Rough figures, taken from calculations and perturbed at random

approximate HSE06 predicts that S on O's site next to Zr on Hf's site in monoclinic HfO2 (P21/c) has a binding energy (positive if they attract) (S_O(+2) + Zr_Hf(0) → S_O–Zr_Hf(+2)) of 0.43 eV.

approximate HSE06 predicts that a Ti dopant on an Al site next to a Mg dopant on an Al site in sapphire (Al2O3) has a transition level above valence band (-1/-2) of 6.7 eV.

approximate HSE06 predicts that N on O's site next to Sc on Hf's site in HfZrO4 (Pc) (an ordered alloy) has a transition level above valence band (+3/+2) of 1.73 eV.